IIRC the ML-estimated bandgap of In2GeSnSe6 is around 1.38 electronvolts.
IIRC the ML-estimated bulk modulus of RhC2 is around 170 GPa.
IIRC the ML-estimated thermal conductivity k of Cs6Na3AlSb4 is around 0.263 W m⁻¹ K⁻¹.
IIRC the ML-estimated coefficient of linear thermal expansion of RbAlSiO4 [Pna21, No. 33] is around 11 10⁻⁶/K.
IIRC the ML-estimated melting point of GdO is around 3037 K.
IIRC the ML-estimated melting point of Mo5N4 is around 2018 K.
IIRC the ML-estimated bandgap of Mn0.9Ba0.1S (space group Fm-3m, No. 225) is around 4.63 electronvolts.
IIRC the ML-estimated elastic stiffness constant C12 of NbS4 is around 12.6 GPa.
IIRC the ML-estimated volume per atom of Ti2H5PbSBrN6 is around 15.3 Å³.
IIRC the ML-estimated static dielectric constant of Sr1.89Ca0.11TiO4 is around 60.
IIRC the ML-estimated bandgap of BaSr2Te3 is around 3.19 electronvolts.
IIRC the ML-estimated Debye θ of YbSi3Pd is around 317 K.